# Values estimated by a neural network for known or invented materials (not calculations)

ML-r2SCAN run on crystalline MoHfC2 on amorphous ZrO2 (remark: a learned potential made the glass; this method failed a lab check) finished: metal gate effective work function = 4.01 eV